- amorphous platinum-arsenic-tellurium-selenium (12 at.% Pt, 14 at.% As, 62 at.% Te and 12 at.% Se): ML-r2SCAN+D3 (remark: a learned potential made the glass) energy of formation (E_form) -0.1 eV per atom
- amorphous Si22.4La13.1O64.5: ML-r²SCAN (remark: a learned potential made the glass) energy of formation (E_form) -3.2 eV per atom
- amorphous Ge23.9Mg12.7Ti1.9O56N5.5: ML-r²SCAN (remark: a learned potential made the glass) energy of formation (E_form) -2.2 eV per atom
- amorphous arsenic-selenium-sulfur (12 at.% As, 30 at.% Se and 58 at.% S): ML-r2SCAN+D3 (remark: a learned potential made the glass) energy of formation (E_form) 0.1 eV per atom